# Estimates from a network trained on simulations for materials that may not exist (not calculations)

According to ML-r2SCAN, orthorhombic Ca6Mg5Ag9Rh3 in No. 42 has a resistivity times mean free path along best axis of 17 ×10⁻¹⁶ Ω m².
At the ML-r2SCAN level, La2AlPd5Pt10 in P21/m shows a resistivity times mean free path along best axis of 13 ×10⁻¹⁶ Ω m².
According to ML-r2SCAN, rhombohedral Mg6Zn9Cu7Pd5Pt3 in No. 166 has a resistivity times mean free path along best axis of 12 ×10⁻¹⁶ Ω m².
According to ML-r2SCAN, tetragonal MgIn3AgSn2Pt4 in No. 99 has a resistivity times mean free path along best axis of 13 ×10⁻¹⁶ Ω m².
According to ML-r2SCAN, As5Co2 in C2/c has a resistivity times mean free path along best axis of 23 ×10⁻¹⁶ Ω m².
According to ML-r2SCAN, monoclinic Ca6ZnBa3 in No. 11 has a resistivity times mean free path along best axis of 48 ×10⁻¹⁶ Ω m².
At the ML-r2SCAN level, Sr2VNi3 in Cm shows a resistivity times mean free path along best axis of 17 ×10⁻¹⁶ Ω m².
According to ML-r2SCAN, tetragonal Li3SnGe2 in No. 88 has a resistivity times mean free path along best axis of 26 ×10⁻¹⁶ Ω m².